Estimates, from a fitted model

# ML-estimated bandgap [eV]
Cs2.7Li0.3Sb2Br9: 2.5
LiTeAs: 0.9
I-42m Li2EuSnS4: 2.2
Ga2TeAs4: 1.1
IrI3: 1.5
C4H19Cs19S7P4Se19: 2.4
Ba0.89Ir4P11.64Ge0.36: 0.59
Si3Bi4Se6O6: 1.4
KRu0.01Sb0.99O3: 3.1
Sr4ZrRu3O12: 0.59
CdSe0.82S0.18: 1.8
Mg0.87Fe0.13O: 3.8
Cd2Os2N7: 1.2
ZnW0.39Mo0.61O4: 3.5
Zn0.96Cd0.04Ga2SeS3: 3.3
Si2Ag3Bi3Se10: 1.2
Fm-3m Cs2NaBiI6: 1.8
Na3Rb7Hf3RuF24: 3.6
TiO4: 3.0
Na6InGe3As5: 1.2
Cs2PbBr3.3Cl2.7: 2.4
AgYSi0.94Ge0.06S4: 3.1
Sr0.6Ca0.4Te: 3.5
ZnSb1.2Bi0.8MoO7: 3.1